Predictions of a model fitted to DFT for known or invented materials (not calculations).

[ML-r2SCAN] non-crystalline Se0.87Zn0.13 (remark: a learned potential made the glass): static relative permittivity = 9.9
[ML-r2SCAN] non-crystalline Bi0.44Nb0.43Ba0.13O1.87 (remark: a learned potential made the glass): static relative permittivity = 24.4
[ML-r2SCAN] non-crystalline Sc0.41La0.34Hf0.25O1.63 (remark: a learned potential made the glass): static relative permittivity = 22.3
[ML-r2SCAN] non-crystalline carbon-hydrogen (47 at.% C and 53 at.% H, mass density 2.168 g cm⁻³) (remark: a learned potential made the glass): static relative permittivity = 6.12
[ML-r2SCAN] non-crystalline Al0.63Si0.37O1.69 (remark: a learned potential made the glass): static relative permittivity = 6.54
[ML-r2SCAN] non-crystalline Si0.83H0.12Ni0.05 (mass density 1.996 g cm⁻³) (remark: a learned potential made the glass): static relative permittivity = 14.0
[ML-r2SCAN] amorphous In44Sn27Al16Hf13 oxide (remark: a learned potential made the glass): static relative permittivity = 15.2
[ML-r2SCAN] non-crystalline Nb0.53N0.41H0.06 (mass density 2.984 g cm⁻³) (remark: a learned potential made the glass): static relative permittivity = 15.9
[ML-r2SCAN] non-crystalline S0.56In0.21Ge0.16As0.07 (remark: a learned potential made the glass): static relative permittivity = 13.1
[ML-r2SCAN] non-crystalline ZnInSnOx (Zn:In:Sn = 65:30:5) (remark: a learned potential made the glass): static relative permittivity = 14.1
[ML-r2SCAN] non-crystalline Si0.4Hf0.35Al0.25O1.88 (remark: a learned potential made the glass): static relative permittivity = 8.8
[ML-r2SCAN] non-crystalline Zr0.46Si0.31Hf0.23Ox (remark: a learned potential made the glass): static relative permittivity = 14.5
[ML-r2SCAN] amorphous Ba54B35Ge11 oxide (remark: a learned potential made the glass): static relative permittivity = 11.6
[ML-r2SCAN] non-crystalline Ta0.57Si0.32Hf0.11O2.29 (remark: a learned potential made the glass): static relative permittivity = 11.5
[ML-r2SCAN] non-crystalline Si0.59Te0.41 (remark: a learned potential made the glass): static relative permittivity = 12.1
[ML-r2SCAN] non-crystalline Si0.72W0.23P0.05O2.25 (remark: a learned potential made the glass): static relative permittivity = 5.00
[ML-r2SCAN] a-Ga-Sb (30 at.% Sb, balance Ga) (remark: a learned potential made the glass): static relative permittivity = 24.3
[ML-r2SCAN] non-crystalline Si0.69Al0.14Ti0.11Zr0.06O1.93 (remark: a learned potential made the glass): static relative permittivity = 5.39
[ML-r2SCAN] non-crystalline aluminum silicon tantalum calcium oxynitride (Al0.47Si0.26Ta0.16Ca0.11O1.327N0.272) (remark: a learned potential made the glass): static relative permittivity = 9.6
[ML-r2SCAN] non-crystalline Sn0.55Zn0.29Mg0.16O1.55 (remark: a learned potential made the glass): static relative permittivity = 14.1
[ML-r2SCAN] non-crystalline Se0.72Sb0.21Zr0.07 (remark: a learned potential made the glass): static relative permittivity = 20.7
[ML-r2SCAN] non-crystalline Al0.57Ti0.22Zr0.11Bi0.1O1.67 (remark: a learned potential made the glass): static relative permittivity = 15.6
[ML-r2SCAN] non-crystalline Ge0.73Al0.15Si0.12O1.93 (remark: a learned potential made the glass): static relative permittivity = 5.74
[ML-r2SCAN] non-crystalline Ti0.56Al0.29Zr0.15O1.86 (remark: a learned potential made the glass): static relative permittivity = 21.8